Estimated by a model fitted to DFT

ML-estimated r2SCAN+rVV10 run on HfSi(111) (FeB type) with a Pt(111) overlayer (remark: this method has passed no lab check, and failed one on pairs that react) finished: interface separation energy = 4.5 J m-2
ML-estimated r2SCAN+rVV10 run on ZrN(100)/La2SiO5(100) interface (remark: this method failed a lab check: work of separation) finished: work of separation per unit area = 1.6 J m-2
ML-estimated r2SCAN+rVV10 run on tetragonal MoO2(100)/Pd20Te7(11-20) interface finished: work of separation per unit area = 0.9 J m-2
ML-estimated r2SCAN+rVV10 run on Li(110) on LiF(110) (rock salt structure) (remark: this method failed a lab check: a work of adhesion's change between two substrates) finished: interface separation energy = 0.8 J m-2
ML-estimated r2SCAN+rVV10 run on SrMnO3(100)/BaZnO2(01-12) interface finished: work of separation per unit area = 1.9 J m-2
ML-estimated r2SCAN+rVV10 run on VIr3(111)/MgSe(100) interface (remark: this method failed a lab check: work of separation) finished: work of separation per unit area = 1.4 J m-2
ML-estimated r2SCAN+rVV10 run on NaErS2(10-14)/rhombohedral LaAlO3(01-12) interface finished: work of separation per unit area = 1 J m-2
ML-estimated r2SCAN+rVV10 run on I-42d CuInS2(101) on P63/mmc MoS2(0001) finished: work of separation per unit area = 0.3 J m-2